cubic Co2MnSi(110)/tetragonal Ba2CaWO6(001)
functional: ML-r2SCAN+rVV10 with HSE06 band edges
remark: this method failed a lab check
Schottky barrier height for electrons: 0.98 eV

monoclinic Pt6Si5(001)/cubic BP(110)
functional: ML-r2SCAN+rVV10 with HSE06 band edges
remark: this method failed a lab check
Schottky barrier height for electrons: 1.37 eV

P213 CoSi(110) on Fm-3m MgO(100)
functional: ML-r2SCAN+rVV10 with HSE06 band edges
remark: this method failed a lab check
Schottky barrier height for electrons: 3.36 eV

P-3m1 Ti2O(0001) on F-43m AlAs(110)
functional: ML-r2SCAN+rVV10 with HSE06 band edges
remark: this method failed a lab check
Schottky barrier height for electrons: 0.64 eV